Learned estimates of DFT results for materials that may not exist:

ML-r²SCAN gives the (001) surface of BaRhIn6 [P4/mmm] a workfunction of 2.83 eV.

ML-r²SCAN gives the (21-30) surface of hexagonal Sc3TiN2 [#194] a workfunction of 3.02 eV.

ML-r²SCAN predicts that the (001) surface of PtIrLa [P42/mmc] has a workfunction of 2.40 eV.

ML-r²SCAN gives the (001) surface of tetragonal Mn2ZrSn [#129] a workfunction of 4.37 eV.

ML-r²SCAN predicts that the (001) surface of monoclinic La3AuGa3 [#12] has a workfunction of 2.99 eV.

ML-r²SCAN predicts that the (10-1) surface of monoclinic Sc3Nb6N8 [#11] has a workfunction of 2.88 eV.

ML-r²SCAN predicts that the (100) surface of tetragonal TiV2AuN [#123] has a workfunction of 3.67 eV.

ML-r²SCAN predicts that the (10-11) surface of Ti2B2C [P63/mmc] has a workfunction of 4.18 eV.